Approximate values from a learned model.

## AgMgAuF6 [P-31c], at 300 K
ML-r2SCAN+U results
four-phonon scattering as a percentage of all scattering of heat-carrying phonons: 13

## BaRaYb2Sm2O8 [P-1], at 300 K
ML-r2SCAN+rVV10 results
four-phonon scattering as a percentage of all scattering of heat-carrying phonons: 11

## YbOCl [R-3m], at 300 K
ML-DFT (r2SCAN) results
four-phonon scattering as a percentage of all scattering of heat-carrying phonons: 5.2

## Co3RuO6 [R-3], at 300 K
ML-r2SCAN+U results
four-phonon scattering as a percentage of all scattering of heat-carrying phonons: 3.5